Compound & Method & Remark & Electron barrier from the first layer into the second [eV] \\
\hline
In$_{0.125}$Ga$_{0.875}$As$_{0.125}$Sb$_{0.875}$–InP heterointerface (substrate: GaSb(110)) & ML-HSE06 with spin–orbit coupling & this method failed a lab check & -0.43 \\
Hg0.5625Cd0.3125Mg0.125S0.375Se0.625/GaAs0.1875Sb0.8125 on InP(001) & ML-HSE06 with spin–orbit coupling & this method failed a lab check & 1.05 \\
Al$_{0.0625}$Ga$_{0.9375}$As$_{0.5625}$Sb$_{0.4375}$–AlAs$_{1-x}$Sb$_{x}$ (x = 0.375) heterointerface (substrate: In$_{0.75}$Al$_{0.25}$As(001)) & ML-HSE06 with spin–orbit coupling & this method failed a lab check & 0.39 \\
Al$_{x}$Ga$_{1-x}$As (x = 0.8125)–ZnSe$_{1-x}$Te$_{x}$ (x = 0.1875) heterointerface (substrate: In$_{0.25}$Ga$_{0.75}$As(001)) & ML-HSE06 with spin–orbit coupling & this method failed a lab check & -0.19 \\
AlAs–Al$_{0.8125}$Ga$_{0.1875}$P$_{0.25}$Sb$_{0.75}$ heterointerface (substrate: InP(001)) & ML-HSE06 with spin–orbit coupling & this method failed a lab check & 0.31 \\
Hg0.5625Cd0.4375S0.125Se0.875/Zn0.625Mg0.375Te on GaAs(001) & ML-HSE06 with spin–orbit coupling & this method failed a lab check & 1.58 \\
Zn$_{x}$Cd$_{1-x}$Se (x = 0.3125)–In$_{0.3125}$Ga$_{0.6875}$As$_{0.3125}$P$_{0.6875}$ heterointerface (substrate: Hg$_{0.3125}$Mg$_{0.6875}$Se(110)) & ML-HSE06 with spin–orbit coupling & this method failed a lab check & -0.01 \\
In$_{0.125}$Ga$_{0.875}$As$_{0.375}$Sb$_{0.625}$–Al$_{0.3125}$Ga$_{0.6875}$As$_{0.625}$Sb$_{0.375}$ heterointerface (substrate: InP(110)) & ML-HSE06 with spin–orbit coupling & this method failed a lab check & 0.08 \\
Zn$_{x}$Cd$_{1-x}$Se (x = 0.1875)–In$_{0.3125}$Al$_{0.0625}$Ga$_{0.625}$As$_{0.8125}$P$_{0.1875}$ heterointerface (substrate: Zn$_{0.25}$Cd$_{0.75}$Se(001)) & ML-HSE06 with spin–orbit coupling & this method failed a lab check & 0.07 \\
Ge–Si$_{1-x}$Ge$_{x}$ (x = 0.1875) heterointerface (substrate: InAs(110)) & ML-HSE06 with spin–orbit coupling & this method failed a lab check & 0.03 \\
Ge0.875Sn0.125/Si0.875Ge0.125 on Si0.875Ge0.125(001) & ML-HSE06 with spin–orbit coupling & this method failed a lab check & -0.25 \\
AlAs–Zn$_{0.5625}$Cd$_{0.3125}$Mg$_{0.125}$Se heterointerface (substrate: In$_{0.375}$Ga$_{0.625}$As(001)) & ML-HSE06 with spin–orbit coupling & this method failed a lab check & -0.39 \\